Machine-learning estimates, not calculations

We ran ML-estimated r²SCAN+rVV10 on a tetragonal CuInSe2(101)/orthorhombic BaTiO3(100) junction and found that its work of separation (WoS) is 0.46 J/m^2.

We ran ML-estimated r²SCAN+rVV10 on Sr(111)/PtCoO2(01−12) (remark: this method has passed no lab check, and failed one on pairs that react) and found that its interfacial cleavage energy is 2.35 J/m^2.

When a cubic Pd3Sn(111)/trigonal TiSe2(0001) junction is calculated with ML-estimated r²SCAN+rVV10, the work of separation (WoS) is 0.95 J/m^2.

We ran ML-estimated r²SCAN+rVV10 on P6/mmm YB2(10-11) on Pm-3m BaMoO3(110) and found that its work of separation (WoS) is 1.91 J/m^2.

When P-43m Cu3TaSe4(100) on Pnma Sb2S3(101) is calculated with ML-estimated r²SCAN+rVV10, the work of separation (WoS) is 0.52 J/m^2.

When Pnma BaCO3(001) on F-43m SiC(111)B is calculated with ML-estimated r²SCAN+rVV10, the work of separation (WoS) is 1.38 J/m^2.

When a hexagonal Re(10-10)/rhombohedral HgIn(01-12) junction is calculated with ML-estimated r²SCAN+rVV10, the work of separation (WoS) is 2.69 J/m^2.

When Fd-3m YIr2(100) on P-3m1 La2O3(01-11) is calculated with ML-estimated r²SCAN+rVV10 (remark: this method failed a lab check: work of separation), the work of separation (WoS) is 1.33 J/m^2.

We ran ML-estimated r²SCAN+rVV10 on an α2-Ti3Al(0001)/rhombohedral CaPdF6(01-12) junction (remark: this method failed a lab check: work of separation) and found that its work of separation (WoS) is 6.53 J/m^2.

When a monoclinic HfZrO4(001) [ferroelectric hafnia (100)]/rhombohedral Ge4As2Te7(0001) junction is calculated with ML-estimated r²SCAN+rVV10, the work of separation (WoS) is 0.44 J/m^2.

We ran ML-estimated r²SCAN+rVV10 on Ca(001) on YAlO3(100) (orthorhombic perovskite structure) (remark: this method failed a lab check: a work of adhesion's change between two substrates) and found that its interfacial cleavage energy is 1.22 J/m^2.

When a cubic LaMg2(100)/tetragonal Ba2CaWO6(110) junction is calculated with ML-estimated r²SCAN+rVV10 (remark: this method failed a lab check: work of separation), the work of separation (WoS) is 1.97 J/m^2.

We ran ML-estimated r²SCAN+rVV10 on a trigonal MgAl2C2(0001)/cubic BeS(111)B junction and found that its work of separation (WoS) is 1.67 J/m^2.

We ran ML-estimated r²SCAN+rVV10 on Fm-3m Ir(111) on Cmc21 Gd3GaO6(110) (remark: this method failed a lab check: work of separation) and found that its work of separation (WoS) is 1.42 J/m^2.

We ran ML-estimated r²SCAN+rVV10 on a hexagonal HfB2(0001)/cubic Ir(110) junction and found that its work of separation (WoS) is 6.83 J/m^2.

We ran ML-estimated r²SCAN+rVV10 on a B2 TiTc(111)/cubic SiGe(110) junction (remark: this method failed a lab check: work of separation) and found that its work of separation (WoS) is 4.15 J/m^2.